TlSbTe2 (11-20) (R-3m)/ZnP2 (001) (P43212) heterointerface by ML-r2SCAN+rVV10 with HSE06 band edges → valence band offset ΔE_v (positive if lower in ZnP2) 0.7 eV
R3m MoS2(0001) on Cmc21 SrBi2Ta2O9(100) by ML-r2SCAN+rVV10 with HSE06 band edges → valence band offset ΔE_v (positive if lower in SrBi2Ta2O9) 2.5 eV
K2MgH4 (001) (I4/mmm)/AlSb (110) (F-43m) heterointerface by ML-r2SCAN+rVV10 with HSE06 band edges → valence band offset ΔE_v (positive if lower in AlSb) -1.0 eV
HfSe3 (001) (P21/m)/Lu2O3 (100) (Ia-3) heterointerface by ML-r2SCAN+rVV10 with HSE06 band edges → valence band offset ΔE_v (positive if lower in Lu2O3) 1.6 eV
P-3m1 CaMg2As2(0001) on Fm-3m RbF(100), fit 2 by ML-r2SCAN+rVV10 with HSE06 band edges → valence band offset ΔE_v (positive if lower in RbF) 6.2 eV
Pb3O4 (100) (Pbam)/TaON (11-1) (P21/c) heterointerface by ML-r2SCAN+rVV10 with HSE06 band edges → valence band offset ΔE_v (positive if lower in TaON) -0.2 eV
P-3m1 Nd2O3(0001) on P63/mmc TlInS2(0001) by ML-r2SCAN+rVV10 with HSE06 band edges (remark: 4f levels left out) → valence band offset ΔE_v (positive if lower in TlInS2) -2.2 eV
SrF2 (111) (Fm-3m)/KAgO (110) (I4/mmm) heterointerface by ML-r2SCAN+rVV10 with HSE06 band edges → valence band offset ΔE_v (positive if lower in KAgO) -4.3 eV